Approximate values: calculated results with some random noise added.

The energy for In-site substitution in the In0.5Al0.5P interior with respect to the main interfacial site that approximate r2SCAN assigns to Cd replacing Al, Ga or In at the interface of In0.5Al0.5P grown on (001) In0.5Ga0.5P (1.55×10¹⁴/cm²) is 0.21 eV.
The approximate r2SCAN+rVV10 with HSE06 band edges data give the valence band offset ΔEv (positive if lower in Sb2Te3) for P-4m2 Si3Ge (112) [diamond structure (110)] on top of R-3m Sb2Te3 (0001) as about 0.07 eV.
For the metastable E(+3/+2) - E_VBM of a vacancy–C defect pair (V(O)–C(O)) in alpha-quartz silicon dioxide (P3_221, trigonal) (remark: C_O–v_O(+2) has rearranged away from the named sites; the host may rearrange around C_O–v_O(+2); a lower state of C_O–v_O(+2) may be missing; C_O–v_O(+2) may not be converged), approximate HSE06 yields 0.06 eV.
Checked the approximate r2SCAN diffusion activation energy Q for Ge migration by the vacancy mechanism in Co (P63/mmc, hcp, on Co's site, paired with a vacancy of Co) and got 2.63 eV.
Evaluating the solute-vacancy binding energy (positive = attractive) for diffusion of Cu-site Cr via Cu vacancies in Cu (copper) (Fm-3m, cubic, fcc) with approximate r2SCAN gives 0.0 eV.
